Machine-learning estimates, not calculations

Task: estimate the ML-predicted r2SCAN+rVV10 result for monoclinic Ni3Sn4 (20-1) on tetragonal AgAlSe2 (110) (remark: this method failed a lab check: work of separation).
Answer: ideal work of separation 0.94 J/m2

Q: What does ML-predicted r2SCAN+rVV10 give for P63/mmc Ti(0001) on Pm-3m CsPbF3(100) (remark: this method failed a lab check: work of separation)?
A: The ideal work of separation is 1.93 J/m2.

Q: What does ML-predicted r2SCAN+rVV10 give for the Sr (001)–matlockite-type BiOCl (001) interface (remark: this method failed a lab check: a work of adhesion's change between two substrates)?
A: The ideal work of separation is 0.82 J/m2.

Q: What does ML-predicted r2SCAN+rVV10 give for TiAl3-type NbGa3 (101) on tetragonal Ta2B (211)?
A: The ideal work of separation is 3.89 J/m2.

Task: estimate the ML-predicted r2SCAN+rVV10 result for cubic Fe (110) on tetragonal Th2N2Te (103) (remark: this method failed a lab check: work of separation).
Answer: ideal work of separation 2.23 J/m2

Task: estimate the ML-predicted r2SCAN+rVV10 result for rhombohedral NiS (11-20) on rhombohedral Zr3O (0001).
Answer: ideal work of separation 3.82 J/m2

Q: What does ML-predicted r2SCAN+rVV10 give for Pm-3m SrMg(111) on Cmcm YGe3(001)?
A: The ideal work of separation is 1.71 J/m2.

Q: What does ML-predicted r2SCAN+rVV10 give for cubic FeCo (110) on hexagonal Nb3Se4 (10-10)?
A: The ideal work of separation is 1.96 J/m2.

Task: estimate the ML-predicted r2SCAN+rVV10 result for cubic perovskite RbCaF3 (100) on hexagonal BeO (10-10).
Answer: ideal work of separation 1.29 J/m2

Q: What does ML-predicted r2SCAN+rVV10 give for cubic BaMoO3 (100) on rutile-type RuO2 (110)?
A: The ideal work of separation is 2.17 J/m2.

Q: What does ML-predicted r2SCAN+rVV10 give for Pm-3m NdZn(111) on C2/m Ga4GeO8(20-1) (remark: this method failed a lab check: work of separation)?
A: The ideal work of separation is 1.5 J/m2.

Task: estimate the ML-predicted r2SCAN+rVV10 result for Pm-3m HfIr3(111) on Fd-3m YIr2(111).
Answer: ideal work of separation 4.87 J/m2

Task: estimate the ML-predicted r2SCAN+rVV10 result for tetragonal CoGa3 (001) on orthorhombic Cu2GeTe3 (010).
Answer: ideal work of separation 1.26 J/m2

Q: What does ML-predicted r2SCAN+rVV10 give for ε-Ni3N (0001) on hexagonal NbB2 (0001)?
A: The ideal work of separation is 5.42 J/m2.

Task: estimate the ML-predicted r2SCAN+rVV10 result for Pnma FeB(110) on Fm-3m Al(100).
Answer: ideal work of separation 2.7 J/m2

Q: What does ML-predicted r2SCAN+rVV10 give for tetragonal Th2N2Te (101) on orthorhombic BaCu2S2 (101)?
A: The ideal work of separation is 1.11 J/m2.

Task: estimate the ML-predicted r2SCAN+rVV10 result for CsCl-type TbMg (100) on B35 CoSn (10-10).
Answer: ideal work of separation 3.15 J/m2

Task: estimate the ML-predicted r2SCAN+rVV10 result for orthorhombic Cu2SnTe3 (010) on CsCl-type TbMg (100).
Answer: ideal work of separation 2.45 J/m2

Task: estimate the ML-predicted r2SCAN+rVV10 result for Pm-3m RuAl(110) on P-6m2 WN(10-10).
Answer: ideal work of separation 2.87 J/m2

Task: estimate the ML-predicted r2SCAN+rVV10 result for Pm-3m LaPd3(111) on P-3m1 TiSe2(0001).
Answer: ideal work of separation 1.65 J/m2

Task: estimate the ML-predicted r2SCAN+rVV10 result for orthorhombic FeAl6 (001) on face-centered cubic Al (100).
Answer: ideal work of separation 1.86 J/m2

Task: estimate the ML-predicted r2SCAN+rVV10 result for tetragonal VNi3 (001) on cubic ScPt3 (100).
Answer: ideal work of separation 5.02 J/m2

Task: estimate the ML-predicted r2SCAN+rVV10 result for tetragonal MoSi2 (001) on tetragonal Ti2N (110).
Answer: ideal work of separation 4.33 J/m2

Q: What does ML-predicted r2SCAN+rVV10 give for the Rh (111)–orthorhombic perovskite-type NaTaO3 (010) interface (remark: this method failed a lab check: a work of adhesion's change between two substrates)?
A: The ideal work of separation is 0.8 J/m2.

Q: What does ML-predicted r2SCAN+rVV10 give for the RuAl (110)–spinel-type ZnAl2O4 (001) interface (remark: this method failed a lab check: a work of adhesion's change between two substrates)?
A: The ideal work of separation is 1.16 J/m2.

Task: estimate the ML-predicted r2SCAN+rVV10 result for hcp Er (0001) on cubic SrS (100) (remark: this method failed a lab check: work of separation).
Answer: ideal work of separation 0.96 J/m2

Task: estimate the ML-predicted r2SCAN+rVV10 result for corundum-type Cr2O3 (01-12) on vacancy-ordered double perovskite Cs2ZrCl6 (100).
Answer: ideal work of separation 0.29 J/m2

Task: estimate the ML-predicted r2SCAN+rVV10 result for Ccce AuSn4(001) on R-3m Bi(01-12).
Answer: ideal work of separation 0.75 J/m2

Task: estimate the ML-predicted r2SCAN+rVV10 result for I41/amd Sn(110) on Fd-3m HfMo2(110).
Answer: ideal work of separation 3.27 J/m2

Q: What does ML-predicted r2SCAN+rVV10 give for tetragonal Fe2B (001) on hexagonal Hf (10-10)?
A: The ideal work of separation is 4.44 J/m2.

Task: estimate the ML-predicted r2SCAN+rVV10 result for tetragonal Pd4S (100) on hexagonal Nb2GaC (0001).
Answer: ideal work of separation 4.9 J/m2

Task: estimate the ML-predicted r2SCAN+rVV10 result for pyrochlore Bi2Ru2O7 (110) on cubic Laves phase LuIr2 (110).
Answer: ideal work of separation 3.51 J/m2